Machine-learning estimates, not calculations

Task: estimate the ML-predicted hybrid DFT (HSE06) result for the Ti_Sn–Vac_Sn center in alpha-OSn (P4/nmm, no. 129).
Answer: binding energy E_b for E_F = E_v + E_g/2 (positive = bound) 0.05 eV

Q: What does ML-predicted hybrid DFT (HSE06) give for the C_i–Co_i center in rhombohedral AlLaO3?
A: The binding energy E_b for (C_i-Co_i)′ formed from C_i′′ + Co_i^{•} (positive = bound) is 1.33 eV.

Q: What does ML-hybrid DFT (HSE06) give for the Ta_Ga–W_Ga center in cubic AsGa?
A: The binding energy E_b for (Ta_Ga-W_Ga)′ formed from Ta_Ga^{×} + W_Ga′ (positive = bound) is 0.39 eV.

Q: What does estimated hybrid DFT (HSE06) give for the Ti_Hf–W_Hf center in ferroelectric orthorhombic HfO2 (remark: shallow levels aren't counted)?
A: The (4-/2-) defect level above the top of the valence band is 5.24 eV.

Q: What does ML-estimated hybrid DFT (HSE06) give for a defect pair of B substituting for C and vanadium substituting for Si in 3C-CSi (remark: shallow levels aren't counted)?
A: The (0/+) defect level above the top of the valence band is 0.13 eV.

Q: What does ML-hybrid DFT (HSE06) give for the B_Si–Be_Si center in beta-N4Si3?
A: The binding energy E_b for (B_Si-Be_Si)^{•} formed from B_Si^{×} + Be_Si^{×} + h⁺ (positive = bound) is 1.1 eV.

Task: estimate the ML-estimated hybrid DFT (HSE06) result for the Vac_N–Mn_i center in wurtzite AlN (P63mc, no. 186) (remark: shallow levels aren't counted).
Answer: (-/0) defect level above the top of the valence band 4.48 eV

Task: estimate the surrogate hybrid DFT (HSE06) result for the H_Si–Zn_Si center in diamond cubic Si (Fd-3m, no. 227) (remark: shallow levels aren't counted).
Answer: (2-/-) defect level above the top of the valence band 0.71 eV

Q: What does ML-hybrid DFT (HSE06) give for the Cl_O–Si_La center in hexagonal La2O3?
A: The binding energy E_b for E_F = E_v + E_g/2 (positive = bound) is 0.79 eV.

Task: estimate the ML-predicted DFT (r2SCAN) result for diffusion of the W_Al-Vac_Al complex in Al2O3 (R-3c, no. 167) (corundum, q = -3).
Answer: migration barrier 2.86 eV

Task: estimate the ML-estimated hybrid DFT (HSE06) result for the Mo_Ga–Ti_Ga center in β-Ga2O3.
Answer: binding energy E_b for neutral defects (positive = bound) 0.05 eV

Task: estimate the ML-estimated hybrid DFT (HSE06) result for Y on Zr's site next to interstitial F in HfZrO4 (Pc) (an ordered alloy).
Answer: binding energy E_b for (Y_Zr-F_i)^{×} formed from Y_Zr′ + F_i^{•} (positive = bound) 0.97 eV

Q: What does ML-hybrid DFT (HSE06) give for the Re_Ga–Ta_Ga center in zincblende GaP (remark: shallow levels aren't counted)?
A: The (+/2+) defect level below the bottom of the conduction band is 1.45 eV.

Task: estimate the ML-predicted hybrid DFT (HSE06) result for the In_Zr–P_Zr center in monoclinic O2Zr (P21/c, no. 14).
Answer: binding energy E_b for (In_Zr-P_Zr)′′ formed from In_Zr′ + P_Zr′ (positive = bound) 0.07 eV

Task: estimate the estimated hybrid DFT (HSE06) result for the Br_O–C_O center in rutile GeO2 (P42/mnm, no. 136).
Answer: binding energy E_b for (Br_O-C_O)^{•} formed from Br_O^{•} + C_O^{×} (positive = bound) 0.7 eV

Task: estimate the surrogate DFT (r2SCAN) result for Pt hopping between interstitial positions in Se2W (P63/mmc, no. 194) (bulk 2H, q = +2).
Answer: migration barrier 1.14 eV

Task: estimate the ML-predicted hybrid DFT (HSE06) result for Ga on B's site next to In on B's site in BN (F-43m).
Answer: binding energy E_b for neutral defects (positive = bound) -0.39 eV

Task: estimate the estimated hybrid DFT (HSE06) result for the Na_Si–P_Si center in sinoite (N2OSi2).
Answer: binding energy E_b for (Na_Si-P_Si)^{•} formed from Na_Si^{×} + P_Si^{•} (positive = bound) 1.03 eV

Task: estimate the estimated hybrid DFT (HSE06) result for the C_Y–N_O center in cubic O3Y2 (remark: shallow levels aren't counted).
Answer: (4+/5+) defect level above the top of the valence band 0.49 eV

Q: What does ML-estimated hybrid DFT (HSE06) give for the Zn_Ge–Vac_Ge center in Ge-I (remark: shallow levels aren't counted)?
A: The (2-/-) defect level above the top of the valence band is 0.29 eV.

Q: What does surrogate hybrid DFT (HSE06) give for the W_Ga–W_Ga center in wurtzite GaN (remark: shallow levels aren't counted)?
A: The (3+/4+) defect level above the top of the valence band is 0.99 eV.

Task: estimate the ML-DFT (r2SCAN) result for Zr hopping between interstitial positions in C (Fd-3m, no. 227) (diamond-cubic, q = +2).
Answer: migration barrier 2.81 eV

Q: What does ML-estimated hybrid DFT (HSE06) give for the Al_Si–Vac_Si center in HfO4Si (I41/amd, no. 141) (remark: shallow levels aren't counted)?
A: The (2-/-) defect level above the top of the valence band is 2.57 eV.

Q: What does ML-estimated hybrid DFT (HSE06) give for the Na_Ti–P_O center in anatase O2Ti?
A: The binding energy E_b for neutral defects (positive = bound) is 5.57 eV.